These calculated values have been blurred a little, so none is exact.

The approximate r2SCAN number for the energy of the highest saddle point for an impurity jump of vacancy-assisted diffusion of substitutional Ga on In sites in bixbyite In₂O₃ (q = -3) is about 1.4 eV.
According to approximate r2SCAN, the energy of the highest saddle point for an impurity jump for vacancy-assisted diffusion of substitutional Cd on Be sites in wurtzite BeO (q = -2) equals about 0.16 eV.
The approximate r2SCAN value of the energy of the highest saddle point for an impurity jump for vacancy-assisted diffusion of substitutional Hf on Al sites in wurtzite AlN (q = -2) is 1.2 eV.
If approximate r2SCAN is used for Ni migration by the vacancy mechanism in ZnO (P63mc, wurtzite, on Zn's site, paired with a vacancy of Zn, charge -2, unpaired electrons: 2), the resulting energy of the highest saddle point for an impurity jump is about 1.21 eV.
Checked the approximate r2SCAN energy of the highest saddle point for an impurity jump for vacancy-assisted diffusion of substitutional Ga on Si sites in 4H-SiC (q = -1, unpaired electrons: 2) and got 3.9 eV.
With the approximate HSE06 functional, the energy of the highest saddle point for an impurity jump for vacancy-assisted diffusion of substitutional Te on Ge sites in diamond-cubic Ge (q = -2) works out to 0.09 eV.
The approximate r2SCAN prediction for the energy of the highest saddle point for an impurity jump of vacancy-assisted diffusion of substitutional Ag on Cu sites in fcc Cu is about 0.35 eV.
The approximate r2SCAN number for the energy of the highest saddle point for an impurity jump of vacancy-assisted diffusion of substitutional Se on Si sites in 4H-SiC (q = +1, unpaired electrons: 1) is 5.94 eV.
In approximate r2SCAN, the energy of the highest saddle point for an impurity jump associated with vacancy-assisted diffusion of substitutional F on O sites in zircon-type ZrSiO₄ (q = +1) (remark: At the highest saddle the closed shell isn't the lowest electronic state) is 4.00 eV.
Here the energy of the highest saddle point for an impurity jump for vacancy-assisted diffusion of substitutional Ca on Zn sites in zinc-blende ZnTe (q = -2) is given by approximate r2SCAN as 0.39 eV.
According to approximate r2SCAN, the energy of the highest saddle point for an impurity jump for In migration by the vacancy mechanism in ZnTe (F-43m, zinc-blende, on Zn's site, paired with a vacancy of Zn, charge -1) equals about 0.91 eV.
What does approximate HSE06 give for the energy of the highest saddle point for an impurity jump of Y migration by the vacancy mechanism in SnO2 (P42/mnm, rutile, on Sn's site, paired with a vacancy of Sn, charge -5) (remark: r2SCAN's barrier changed by -0.40 eV from the smaller supercell to the larger, so it may not be converged in the cell's size; The guest and the vacancy have formal charges of one sign, so they may repel, and be kept together only by the definition)? about 1.8 eV.
Property: energy of the highest saddle point for an impurity jump; system: vacancy-assisted diffusion of substitutional La on Zr sites in tetragonal ZrO₂ (q = -5) (remark: r2SCAN's barrier changed by -3.96 eV from the smaller supercell to the larger, so it may not be converged in the cell's size; With this defect the whole of the smaller supercell can distort from the tetragonal structure, and fall in r2SCAN by 1.0 eV; The lowest form's or the saddle's largest moves, in the smaller cell and then in HSE06, add up to over 0.8 Å, so HSE06's value is less sure); approximate r2SCAN value: 2.53 eV.
With the approximate HSE06 functional, the energy of the highest saddle point for an impurity jump for vacancy-assisted diffusion of substitutional P on N sites in wurtzite AlN (q = +1) works out to about 3.44 eV.
Approximate HSE06 predicts the energy of the highest saddle point for an impurity jump for Ge migration by the vacancy mechanism in SiC (P63mc, 4H, on Si's site, paired with a vacancy of Si, charge -2, unpaired electrons: 2) to be 2.91 eV.
Here the energy of the highest saddle point for an impurity jump for N migration by the vacancy mechanism in ZnS (F-43m, zinc-blende, on S's site, paired with a vacancy of S, charge +1) is given by approximate r2SCAN as about 2.96 eV.
The approximate HSE06 energy of the highest saddle point for an impurity jump for vacancy-assisted diffusion of substitutional Cu on Zn sites in zinc-blende ZnTe (q = -2, unpaired electrons: 1) (remark: At the lowest form or the saddle a carrier is only weakly bound, and spreads over much of the supercell) is about 0.7 eV.
